| Compound | Functional | Remark | Φ_Bn [eV] |
|---|---|---|---|
| 1L-MoSe₂ supported on Mg(0001) | ML-r²SCAN+rVV10 with HSE06 band edges | this method failed a lab check | 0.54 |